Estimates, from a fitted model

For each compound: ML-estimated energy gap [eV]; ML-estimated heat conductivity [W/(m K)]; ML-estimated bulk modulus K [GPa]; ML-estimated formation enthalpy per atom [eV/atom]
Co₇GeS₅I (#216) = 0.62 2.2 90 -0.43
Na₂Sr₀.₇₅Ca₀.₂₅Se₂O₈ = 4.61 1.4 45 -1.7
CdAg₂Te₂ = 0.88 0.38 45 -0.27
Mo₀.₈₈W₀.₁₂S₀.₆₂Se₁.₃₈ (#187) = 1.68 22 51 -0.8
AgBiI₃.₃F₀.₇ = 1.69 0.23 20 -0.64
PrNbN₂O = 1.78 3.5 180 -2.1
Nd0.95La0.05TlAg2S3 = 1.71 0.45 47 -1.0
Zr₀.₉₄Ir₀.₀₆S₂ = 1.65 7.5 39 -1.7
Ca0.54Eu0.001Mg1.459Si2O6 = 7.91 4.1 120 -3.3
Sn₀.₀₂O₀.₉₈Pb₀.₉₈S₀.₀₂ = 2.24 1.8 26 -1.2
LiSmS2 (R-3m) = 3.08 2.2 49 -2.1
Mn₀.₁Cd₀.₉SiN₂ = 2.86 11 180 -0.76
TiP2.9As0.1O9 = 3.13 3.5 40 -2.6
Cu₂Pr₃Sb₃O₁₄ = 2.41 3.1 140 -2.3
CsNbTe₀.₀₄W₀.₉₆O₆ = 3.41 1.5 90 -2.5